Surrogate-model predictions

Compound & Functional & Work of interfacial separation [J/m^2] \\
\hline
P-62m TaN(10-10) on P-3m1 ZrTe2(0001) & surrogate r2SCAN+rVV10 & 1.5 \\
orthorhombic As₂O₅(100) with a rhombohedral KPrS₂(101̄4) overlayer & surrogate r2SCAN+rVV10 & 1.6 \\
tetragonal Bi₂O₂Se(101) with a calcium ferrite-type SrIn₂O₄(001) overlayer & surrogate r2SCAN+rVV10 & 0.8 \\
monoclinic Pd₇Se₂(101̄) with a cubic HoTl(110) overlayer & surrogate r2SCAN+rVV10 & 3.1 \\